Machine-learning estimates, not calculations

cubic BaS(100) covered by orthorhombic Nb2B3(010); surrogate r2SCAN+rVV10 (remark: this method failed a lab check: work of separation); work of interfacial separation: 1.14 J/m^2
P63/mmc Os(0001) on P63/mmc BaNiO3(11-20); surrogate r2SCAN+rVV10 (remark: this method failed a lab check: work of separation); work of interfacial separation: 1.98 J/m^2
tetragonal TiAl3(101) covered by tetragonal MnIr(110); surrogate r2SCAN+rVV10; work of interfacial separation: 4.15 J/m^2
GaSe(0001) (P63/mmc) covered by hexagonal ZnO(10-10); surrogate r2SCAN+rVV10; work of interfacial separation: 0.42 J/m^2